Estimates for ideal, clean interfaces

## Ti (0001) coating on orthorhombic perovskite-type LaInO₃ (001)
estimated r²SCAN+rVV10 results
remark: this method failed a lab check: a work of adhesion's change between two substrates
work of separation: 4.2 J/m²

## Fddd BaAu2P4(001) on P-43m Cu3TaSe4(110)
estimated r²SCAN+rVV10 results
work of separation: 0.9 J/m²

## Pd (001) coating on scheelite-type BaWO₄ (101)
estimated r²SCAN+rVV10 results
remark: this method failed a lab check: a work of adhesion's change between two substrates
work of separation: 0.7 J/m²

## Pt₂Ge (101̄0) [P6̄2m] on Mo (110) [Im3̄m]
estimated r²SCAN+rVV10 results
work of separation: 4.6 J/m²

## Pm-3m ZrRh3(100) on I41md NbAs(001)
estimated r²SCAN+rVV10 results
work of separation: 5 J/m²

## Mo₃Te₄ (011̄2) [R3̄] on Ge (111) [Fd3̄m]
estimated r²SCAN+rVV10 results
remark: this method failed a lab check: work of separation
work of separation: 0.8 J/m²

## TiSi (110) [Pnma] on GaF₃ (101̄4) [R3̄c]
estimated r²SCAN+rVV10 results
remark: this method failed a lab check: work of separation
work of separation: 1.6 J/m²

## P4/mmm TiAl(110) on I-42d ZnSnP2(100)
estimated r²SCAN+rVV10 results
remark: this method failed a lab check: work of separation
work of separation: 2.1 J/m²

## TiAl (110) [P4/mmm] on Zr₃O (101̄1) [R3̄c]
estimated r²SCAN+rVV10 results
work of separation: 2.9 J/m²

## Pnma ZrGe(010) on P42/mnm RuIn3(001)
estimated r²SCAN+rVV10 results
remark: this method failed a lab check: work of separation
work of separation: 1.9 J/m²

## Cmcm YSi(001) on I4/mcm Hf2Ge(101)
estimated r²SCAN+rVV10 results
work of separation: 2.4 J/m²

## YbIn (111) [Pm3̄m] on Ni (111) [Fm3̄m]
estimated r²SCAN+rVV10 results
work of separation: 2.8 J/m²

## Li (110) [Im3̄m] on ZrTe (101̄0) [P6̄m2]
estimated r²SCAN+rVV10 results
work of separation: 1.4 J/m²

## ZrRh₃ (110) [Pm3̄m] on V₂MoO₈ (010) [Cmm2]
estimated r²SCAN+rVV10 results
remark: this method failed a lab check: work of separation
work of separation: 3.1 J/m²

## Fd-3m YRh2(110) on Fm-3m RbI(110)
estimated r²SCAN+rVV10 results
remark: this method failed a lab check: work of separation
work of separation: 0.8 J/m²

## Au (100) [Fm3̄m] on AuSn₄ (110) [Ccce]
estimated r²SCAN+rVV10 results
work of separation: 1.9 J/m²

## I4/mmm SnF4(001) on P63/mmc WSe2(0001)
estimated r²SCAN+rVV10 results
work of separation: 0.2 J/m²

## Rb₂TeCl₆ (100) [Fm3̄m] on GeAsSe (001) [Pnna]
estimated r²SCAN+rVV10 results
work of separation: 0.1 J/m²

## Ag (111) [Fm3̄m] on NbSb₂ (201̄) [C2/m]
estimated r²SCAN+rVV10 results
work of separation: 1.6 J/m²

## R-3m Ti5Al2C3(0001) on Cmm2 V2MoO8(010)
estimated r²SCAN+rVV10 results
remark: this method failed a lab check: work of separation
work of separation: 4.9 J/m²

## TiC (100) [Fm3̄m] on RbSmSe₂ (0001) [R3̄m]
estimated r²SCAN+rVV10 results
remark: this method failed a lab check: work of separation
work of separation: 0.3 J/m²

## Au (111) [Fm3̄m] on Pr₂O₃ (011̄1) [P3̄m1]
estimated r²SCAN+rVV10 results
remark: this method failed a lab check: work of separation
work of separation: 1.1 J/m²

## Cu₂SnTe₃ (101) [Imm2] on YH₂ (111) [Fm3̄m]
estimated r²SCAN+rVV10 results
work of separation: 1.2 J/m²

## Fm-3m Ag(100) on P41212 Ti5Si4(001)
estimated r²SCAN+rVV10 results
work of separation: 2.5 J/m²

## Ti₂C (111) [Fd3̄m] on Rh (110) [Fm3̄m]
estimated r²SCAN+rVV10 results
work of separation: 6.1 J/m²

## Fm-3m TaN(100) on Pmna PdP2O6(010)
estimated r²SCAN+rVV10 results
remark: this method failed a lab check: work of separation
work of separation: 1.6 J/m²

## Cu₃Au (111) [Pm3̄m] on CaMg₂N₂ (0001) [P3̄m1]
estimated r²SCAN+rVV10 results
remark: this method failed a lab check: work of separation
work of separation: 1.4 J/m²

## P6/mmm HfB2(10-11) on P6/mmm NbAu2(10-11)
estimated r²SCAN+rVV10 results
work of separation: 3.3 J/m²

## TaO₂ (100) [P4₂/mnm] on NbAs₂ (101̄) [C2/m]
estimated r²SCAN+rVV10 results
work of separation: 0.7 J/m²

## Na₃Sb (0001) [P6₃/mmc] on CdAs₂ (100) [I4₁22]
estimated r²SCAN+rVV10 results
work of separation: 1 J/m²

## W (100) [Im3̄m] on ErAs (100) [Fm3̄m]
estimated r²SCAN+rVV10 results
work of separation: 2.7 J/m²

## LaZn₅ (101̄0) [P6/mmm] on Ta₃B₂ (111) [P4/mbm]
estimated r²SCAN+rVV10 results
work of separation: 3.9 J/m²